ML estimates (not simulated directly):

We ran ML-DFT (r2SCAN) on Bi2CuNi in #58 and found that its volume per atom is 20.7 A^3/atom.

We ran ML-DFT (r2SCAN) on Ru6NiPt in Fm-3m and found that its volume per atom is 13.5 A^3/atom.